ML-r2SCAN with HSE06 band edges predicts that Hf2Ni on InAlAs2(001) (remark: this method failed a lab check) has an electron barrier of 0.5 eV. ML-r2SCAN+rVV10 predicts that Rb₂Y₂NpS₆ (C2/m) has a predicted band gap of 1.6 eV. ML-DFT (r2SCAN) predicts that BeMnO₂ (P4₁2₁2) has a bulk modulus of 154 GPa. ML-r2SCAN+rVV10 with HSE06 band edges predicts that Ti₃SiC₂(0001)/hexagonal MoS₂(0001) (remark: this method failed a lab check) has an electron barrier of 0.6 eV. ML-DFT (r2SCAN) gives C16H12N2O4PbS (P-1) a shear modulus of 6 GPa. ML-r2SCAN+rVV10 predicts that a-Ge–Te–Se (16 at.% Ge, 14 at.% Te and 70 at.% Se) (remark: a learned potential made the glass) has a Young's modulus of 14 GPa. ML-DFT (PBEsol) gives Zr10Fe7Si10Ni8Ge4 (Cmmm) a bulk modulus of 185 GPa. ML-HSE06 + SOC predicts that the ZnₓCd₁₋ₓSe (x = 0.8125)/Al₀.₃₇₅Ga₀.₆₂₅As₀.₆₂₅P₀.₃₇₅ interface, (001) orientation, at the in-plane lattice constant of GaAs (remark: this method failed a lab check) has a hole barrier from the first layer into the second of -0.6 eV.